{"formula": "antiperovskite InCe₃N", "xc": "ML-r2SCAN meta-GGA", "enthalpy of formation [eV per atom]": -0.98}
{"formula": "GaInCa₆", "sg": "I4/mmm", "xc": "ML-r2SCAN meta-GGA", "estimated VBM–CBM gap [eV]": 0.00}
{"formula": "β-Ga₁.₇₅Al₀.₂₅O₃/β-Ga₁.₅In₀.₅O₃ heterostructure on a (010) β-Ga₂O₃ substrate", "xc": "an ML model of a dielectric-dependent hybrid with spin–orbit coupling", "remark": "this method failed a lab check", "barrier height for holes going from the first layer to the second layer [eV]": -0.02}
{"formula": "LaSbS₃", "sg": "Pnma", "xc": "ML-r2SCAN meta-GGA", "average LTC at 300 K excluding isotope scattering, from r2SCAN Boltzmann transport calculations [W/m-K]": 1.37}
{"formula": "Zr₃YKNa₈As₈", "sg": "R3̄", "xc": "ML-HSE06 hybrid DFT", "estimated VBM–CBM gap [eV]": 1.40}
{"formula": "(011̄8) Zn₈LaCa₃ surface", "sg": "R3m", "xc": "ML-r2SCAN meta-GGA", "E_ads(H) from r2SCAN [eV]": -0.54}
{"formula": "strontium sulfide", "sg": "Fm3̄m", "case": "N_{S}", "xc": "ML-HSE06 hybrid DFT", "remark": "further charges may be stable", "charge-state transition level (1−/0) referenced to the VBM [eV]": 1.85}
{"formula": "monolayer HfSe2 on Pt(111)", "xc": "ML-r2SCAN+rVV10", "work of separation without relaxation [J m-2]": 1.07}